Mg₃YAsP₂ (P2₁/m, no. 11), point defect Y_P | ML-r2SCAN with HSE06 band edges (remark: further charges may be stable) | charge-state transition level (1+/0) referenced to the VBM: 0.91 eV
Sr3GaN3 (P63/m), Gd on Sr's site | ML-DFT-HSE06 (remark: further charges may be stable; 4f levels left out) | charge-state transition level (1+/0) referenced to the VBM: 1.38 eV
Bi₂Ba₂O₅ (P2₁/m, no. 11), point defect Cl_O | ML-r2SCAN with HSE06 band edges (remark: further charges may be stable) | charge-state transition level (1+/0) referenced to the VBM: 2.65 eV
AlZnSbTe (R3m, no. 160), point defect Si_Al | ML-r2SCAN+rVV10 with HSE06 band edges (remark: further charges may be stable) | charge-state transition level (1+/0) referenced to the VBM: 1.64 eV
Y₂O₃ (P2₁/m, no. 11), point defect Zr_Y | ML-DFT-HSE06 (remark: further charges may be stable) | charge-state transition level (1+/0) referenced to the VBM: 4.69 eV
Zn2Ga4FeNO8 (Cmc21), N on O's site | ML-DFT-HSE06 (remark: further charges may be stable) | charge-state transition level (1+/0) referenced to the VBM: 0.22 eV
Ga₂BaGe₂Se₈ (P2₁/c, no. 14), point defect Seᵢ | ML-DFT-HSE06 (remark: further charges may be stable) | charge-state transition level (1+/0) referenced to the VBM: 0.50 eV
stannite SnCdCu₂Te₄, point defect In_Cd | ML-r2SCAN+rVV10 with HSE06 band edges (remark: further charges may be stable) | charge-state transition level (1+/0) referenced to the VBM: 0.68 eV
Be₂CaRa₂Ba₄N₆ (I4/mmm, no. 139), point defect La_Ba | ML-DFT-HSE06 (remark: further charges may be stable) | charge-state transition level (1+/0) referenced to the VBM: 1.35 eV
Hf₂La₂O₅Se₂ (I4/mmm, no. 139), point defect V_Se | ML-DD-RSH-CAM (remark: further charges may be stable) | charge-state transition level (1+/0) referenced to the VBM: 2.67 eV
IrPTe (Pbca, no. 61), point defect V_Te | ML-DD-RSH-CAM (remark: further charges may be stable) | charge-state transition level (1+/0) referenced to the VBM: 0.73 eV
In₃PS₃ (Pnma, no. 62), point defect V_S | ML-r2SCAN with HSE06 band edges (remark: further charges may be stable) | charge-state transition level (1+/0) referenced to the VBM: 1.05 eV
Cs6ZnTe3As2Se2 (P2), Ni on Zn's site | ML-DFT-HSE06 (remark: further charges may be stable) | charge-state transition level (1+/0) referenced to the VBM: 0.07 eV
In2GeP4 (Pnma), S on P's site | ML-DFT-HSE06 (remark: further charges may be stable) | charge-state transition level (1+/0) referenced to the VBM: 1.06 eV
BaSr3O4 (Cmmm), F on O's site | ML-DFT-HSE06 (remark: further charges may be stable) | charge-state transition level (1+/0) referenced to the VBM: 4.20 eV
PaHTeSe (R3m, no. 160), point defect Gd_H | ML-DFT-HSE06 (remark: further charges may be stable; 4f levels left out) | charge-state transition level (1+/0) referenced to the VBM: 1.31 eV